Hf<sub>2</sub>AlI<sub>3</sub> in Fmmm, #69 by ML-DFT (r2SCAN) → daylight transmittance of a 10 nm film 46.4 %
La2AlZn7 in P4mm by ML-DFT (r2SCAN) → daylight transmittance of a 10 nm film 23.8 %
La<sub>6</sub>Fe<sub>3</sub>Te<sub>2</sub>S in R-3m, #166 by ML-r2SCAN+rVV10 → daylight transmittance of a 10 nm film 36.7 %
Ba<sub>2</sub>PdRh<sub>4</sub>Si<sub>3</sub> in P2/m, #10 by ML-DFT (r2SCAN) → daylight transmittance of a 10 nm film 29.6 %
CaCoAu<sub>4</sub>Ga<sub>2</sub> in R-3m, #166 by ML-DFT (r2SCAN) → daylight transmittance of a 10 nm film 24.2 %
Ta<sub>3</sub>IrAl<sub>2</sub>N in Fd-3m, #227 by ML-DFT (r2SCAN) → daylight transmittance of a 10 nm film 23.2 %
ZrTaRu<sub>2</sub> in Fm-3m, #225 by ML-r2SCAN+rVV10 → daylight transmittance of a 10 nm film 20.1 %
TiNb<sub>2</sub>Ir<sub>3</sub>O<sub>3</sub> in P4mm, #99 by ML-DFT (r2SCAN) → daylight transmittance of a 10 nm film 23.9 %
W<sub>3</sub>Ga in Pm-3n, #223 by ML-DFT (r2SCAN) → daylight transmittance of a 10 nm film 15.0 %
Ca<sub>2</sub>Cu<sub>4</sub>GeC<sub>3</sub> in P-4m2, #115 by ML-DFT (r2SCAN) → daylight transmittance of a 10 nm film 52.0 %
LaRh2C2 in I4/mmm by ML-DFT (r2SCAN) → daylight transmittance of a 10 nm film 28.3 %
Ag<sub>2</sub>Cu<sub>3</sub> in C2/m, #12 by ML-DFT (r2SCAN) → daylight transmittance of a 10 nm film 48.3 %
Y<sub>2</sub>Ag<sub>2</sub>GeSi in Amm2, #38 by ML-DFT (r2SCAN) → daylight transmittance of a 10 nm film 23.8 %
Nb<sub>2</sub>IrNi in R-3m, #166 by ML-DFT (r2SCAN) → daylight transmittance of a 10 nm film 16.3 %
YRuBN in P4/nmm, #129 by ML-DFT (r2SCAN) → daylight transmittance of a 10 nm film 40.7 %
La3Zn2Ge2 in C2/m by ML-DFT (r2SCAN) → daylight transmittance of a 10 nm film 25.7 %